# Estimates from a network trained on simulations for materials that may not exist (not first-principles results)

Crystal	Symmetry	Theory	Mean linear thermal expansion coefficient at room temperature from r2SCAN [10⁻⁶/K]
Ni4YbP2	P4_2/mnm, tetragonal	ML-r2SCAN, quasi-harmonic to first order	11.8